These calculated values have been blurred a little, so none is exact.

The table lists the approximate r2SCAN+rVV10 with HSE06 band edges hole Schottky barrier for a cubic Sr3SnO(111) contact on trigonal CaMg2Sb2(0001) (remark: this method failed a lab check: a barrier's change between two metals on one substrate) as about 1.36 eV.
Within the approximate DFT-r2SCAN approximation, the solute–vacancy binding energy Eb (Eb > 0 for attraction) for vacancy-mediated vanadium diffusion on the Ag sublattice in cubic Ag (silver) (Fm-3m, fcc) takes the value 0.03 eV.
With approximate DFT-r2SCAN, the impurity segregation energy (interface minus bulk Al0.5Ga0.5As) for the Al0.5Ga0.5As/GaAs(001) heterostructure with an interfacial As atom replaced by Se (impurity sheet density 0.78×10¹⁴ cm⁻²) is 0.06 eV.
The approximate DFT-r2SCAN transition level (+1/-1) above Ev for the H–vacancy complex (H_i–V_Zr) in tetragonal ZrSiO4 (zirconium silicate) (I41/amd) (remark: the host may rearrange around v_Zr–H_i(+1)) is 0.05 eV.
Within approximate DFT-r2SCAN, the free energy change per solute atom on segregation from the bulk to grain boundaries for As in Ti at 900 K comes to -0.23 eV.
Modelling the Li–B complex (LiMg–BMg) in periclase (magnesium oxide) with approximate DFT-HSE06, one finds that the acceptor level (0/-1) above Ev is 6.21 eV.
For the dopant energy on the Ge sublattice deep inside Si0.75Ge0.25, relative to the primary interface site for Te in place of Ge or Si at the interface of Si on Si0.75Ge0.25(001) (1.66×10¹⁴ per cm²) (remark: the alloy is an ordered stand-in), the approximate DFT-r2SCAN value is about 0.2 eV.
The approximate r2SCAN+rVV10 with HSE06 band edges functional places the electron Schottky barrier for Cmcm ZrSi2(010) on Im-3 IrAs3(100) (remark: this method failed a lab check: a barrier's change between two metals on one substrate) at 1.26 eV.
In this work, the impurity segregation energy (interface minus bulk GaAs) for Al incorporated on Ga or In sites at the In0.5Ga0.5P/GaAs(001) heterojunction interface (impurity sheet density 0.78×10¹⁴ cm⁻²) at the approximate DFT-r2SCAN level is -0.08 eV.
Turning to the O–Cl complex (O_i–Cl_O) in sapphire (alumina), the approximate DFT-r2SCAN double donor level (+2/+1) above Ev amounts to about -0.04 eV.
